MgBe10Ge2Sb4P6 (P4/nmm)
functional: ML-r2SCAN
static k value: 16.1

Sm2SnS5 (P21/m)
functional: ML-r2SCAN
static k value: 19.9

hexagonal AcO(NO$_3$) (P$\bar{6}$2c, hexagonal)
functional: ML-r2SCAN
static k value: 9.6

La8BeCu3Bi4S20 (Pnma)
functional: ML-r2SCAN and r2SCAN+rVV10
static k value: 24.3

monoclinic Mg$_4$Si$_4$Sb$_3$AsP$_4$ (Cc, monoclinic)
functional: ML-r2SCAN
static k value: 11.3

tetragonal SrTcO$_3$
functional: ML-r2SCAN
static k value: 24.6

orthorhombic GaHg$_3$BO$_6$ (Pnnm, orthorhombic)
functional: ML-r2SCAN
static k value: 11.0

Gd2MoO6 (I-42m)
functional: ML-r2SCAN and HSE06
static k value: 12.8

Sb3AsTe6 (Pmc21)
functional: ML-r2SCAN
static k value: 94

Lu2(CO3)3 (I4/m)
functional: ML-r2SCAN
static k value: 7.8

orthorhombic Ba$_2$Ni$_3$O$_5$ (Cmmm, orthorhombic)
functional: ML-PBEsol+U
static k value: 17.2

cubic K$_2$LiGaF$_6$ (Fm$\bar{3}$m, cubic)
functional: ML-r2SCAN
static k value: 7.4